Surrogate-model predictions

Task: estimate the ML-r²SCAN+rVV10 result for P42/nmc ZrO2(101) on F-43m ScPtSb(110).
Answer: work of separation 1.5 J/m2

Task: estimate the ML-r²SCAN+rVV10 result for orthorhombic Sr₂Si(001)/monoclinic GdNbO₄(010).
Answer: work of separation 0.9 J/m2

Task: estimate the ML-r²SCAN+rVV10 result for trigonal Ta₂C(10-10)/cubic Co(111).
Answer: work of separation 5.2 J/m2

Q: What does ML-r²SCAN+rVV10 give for rhombohedral PrAlO₃(01-12)/monoclinic As₂Te₃(001)?
A: The work of separation is 0.7 J/m2.

Task: estimate the ML-r²SCAN+rVV10 result for tetragonal SnO₂(100)/orthorhombic PrScO₃(001).
Answer: work of separation 2.4 J/m2

Q: What does ML-r²SCAN+rVV10 give for Cmcm NbB(010) on R-3m PdCoO2(0001)?
A: The work of separation is 5.6 J/m2.

Q: What does ML-r²SCAN+rVV10 give for hexagonal Mg(10-11)/cubic MgPd(110)?
A: The work of separation is 2 J/m2.

Q: What does ML-r²SCAN+rVV10 give for cubic Nb₃Te(111)/rhombohedral Bi₂GeTe₄(0001) (remark: this method failed a lab check: work of separation)?
A: The work of separation is 2.2 J/m2.

Q: What does ML-r²SCAN+rVV10 give for cubic YPt₃(110)/trigonal HfTe₂(0001)?
A: The work of separation is 1.5 J/m2.

Task: estimate the ML-r²SCAN+rVV10 result for Pm-3m LaMg(100) on I4/mmm SrGa4(112).
Answer: work of separation 1.8 J/m2

Q: What does ML-r²SCAN+rVV10 give for cubic Pd₁₃Te₃(111)/cubic TbHg(111)?
A: The work of separation is 3.8 J/m2.

Task: estimate the ML-r²SCAN+rVV10 result for Pnma BaBr2(001) on R-3 NaBiO3(0001).
Answer: work of separation 0.5 J/m2

Task: estimate the ML-r²SCAN+rVV10 result for rhombohedral LiCoO₂(0001)/cubic Li₂O(111).
Answer: work of separation 1.6 J/m2

Task: estimate the ML-r²SCAN+rVV10 result for W(100) [Pm-3n]/cubic PrN(100) (remark: this method failed a lab check: work of separation).
Answer: work of separation 3.4 J/m2

Task: estimate the ML-r²SCAN+rVV10 result for hexagonal Ti(0001)/cubic YB₆(111).
Answer: work of separation 4.4 J/m2

Task: estimate the ML-r²SCAN+rVV10 result for monoclinic CoGe(100)/orthorhombic Al₂TiO₅(010) (remark: this method failed a lab check: work of separation).
Answer: work of separation 1 J/m2

Q: What does ML-r²SCAN+rVV10 give for cubic ScPt₃(111)/hexagonal Tc(0001)?
A: The work of separation is 5 J/m2.

Task: estimate the ML-r²SCAN+rVV10 result for I4/mcm Cr5B3(001) on Pm-3m ScPd3(110).
Answer: work of separation 4.2 J/m2

Task: estimate the ML-r²SCAN+rVV10 result for tetragonal MnGa(001)/hexagonal Zr(10-10).
Answer: work of separation 3.8 J/m2

Q: What does ML-r²SCAN+rVV10 give for cubic YRh₂(100)/cubic Cs(110)?
A: The work of separation is 1 J/m2.

Q: What does ML-r²SCAN+rVV10 give for orthorhombic SrNbO₃(100)/tetragonal K₂HgO₂(001) (remark: this method failed a lab check: work of separation)?
A: The work of separation is 0.6 J/m2.

Task: estimate the ML-r²SCAN+rVV10 result for cubic YMg(100)/tetragonal Ba₃SiO₅(110) (remark: this method failed a lab check: work of separation).
Answer: work of separation 1.7 J/m2

Q: What does ML-r²SCAN+rVV10 give for orthorhombic WP₂(010)/orthorhombic AlGaN₂(010) [wurtzite (10-10)] (remark: this method failed a lab check: work of separation)?
A: The work of separation is 2.3 J/m2.

Task: estimate the ML-r²SCAN+rVV10 result for trigonal TiTe₂(0001)/tetragonal TiAl₃(101).
Answer: work of separation 1.2 J/m2